Compound, Symmetry, Method, α_direct at λ = 589 nm [per μm]
Al₃Co₃Er₄K₂Se₁₀, C2/c, ML-r2SCAN shifted to the HSE06 gap, 11.6
CaAs2O4, I41/amd, ML-r2SCAN+U shifted to the HSE06 gap, 0.0